compound, functional, remark, formation energy E_f [eV/atom]
amorphous As18Te29Se53 (at.%), ML-r²SCAN+rVV10, a learned potential made the glass, 0.05